compound & functional & remark & band offset VBM(Si0.875Ge0.0625Sn0.0625) − VBM(Si0.9375Sn0.0625) [eV] \\
\hline
Si0.875Ge0.0625Sn0.0625/Si0.9375Sn0.0625 on Si(001) & ML-HSE06+SOC & this method failed a lab check & 0.07 \\